Machine-learning estimates, not calculations

zinc-blende GaP, diffusion of Ga-site C via Ga vacancies, 2- charge state by ML-predicted r²SCAN → migration barrier 2.87 eV
WS2 in P63/mmc, Ga migration by the interstitial mechanism, bulk 2H, charge +3 by ML-predicted r²SCAN → migration barrier 1.14 eV
4H-SiC, migration of the Ta interstitial, 4+ charge state by ML-predicted r²SCAN → migration barrier 2.21 eV
tetragonal ZrO2, migration of the Ni interstitial, neutral charge state by ML-r²SCAN → migration barrier 1.19 eV
zinc-blende InP, diffusion of In-site Re via In vacancies, 2- charge state by estimated r²SCAN → migration barrier 2.08 eV
zinc-blende GaAs, migration of the Sn interstitial, 1+ charge state by estimated HSE → migration barrier 1.08 eV
diamond-cubic Si, migration of the Sb interstitial, neutral charge state by ML-estimated HSE → migration barrier 0.82 eV
zinc-blende ZnTe, migration of the Ga interstitial, 1- charge state by estimated r²SCAN → migration barrier 0.96 eV
zinc-blende BAs, migration of the O interstitial, 2- charge state by ML-r²SCAN → migration barrier 1.82 eV
wurtzite ZnO, diffusion of O-site N via O vacancies, 1- charge state by estimated HSE → migration barrier 2.78 eV
bixbyite Y2O3, migration of the vanadium interstitial, neutral charge state by ML-estimated r²SCAN → migration barrier 1.54 eV
Nb in Im-3m, Al migration by the vacancy mechanism, bcc, on Nb's site, paired with a vacancy of Nb by ML-r²SCAN → migration barrier 0.99 eV
Ir in Fm-3m, La migration by the vacancy mechanism, fcc, on Ir's site, paired with a vacancy of Ir by estimated r²SCAN → migration barrier 2.89 eV
HfO2 in Pca21, Re migration by the interstitial mechanism, polar orthorhombic, charge +2 by ML-predicted r²SCAN → migration barrier 2.71 eV
fluorite-type NiSi2, migration of the H interstitial by surrogate r²SCAN → migration barrier 0.5 eV
SiGe in F-43m, Pd migration by the interstitial mechanism, ordered zinc-blende, charge +2 by ML-predicted r²SCAN → migration barrier 0.66 eV
garnet Y3Al5O12, migration of the Sn interstitial, 4+ charge state by surrogate r²SCAN → migration barrier 1.64 eV
orthorhombic Si2N2O, migration of the Re interstitial, 3+ charge state by ML-r²SCAN → migration barrier 1.05 eV
Al2O3 in C2/m, I migration by the vacancy mechanism, θ-phase, on O's site, paired with a vacancy of O, charge +1 by ML-predicted r²SCAN → migration barrier 4.27 eV